# Output of a DFT surrogate

| crystal | space group | method | plasma frequency [eV] |
|---|---|---|---|
| Ca-Y-Pt compound CaYPt<sub>10</sub> | Pmmm | ML-r2SCAN | 5.07 |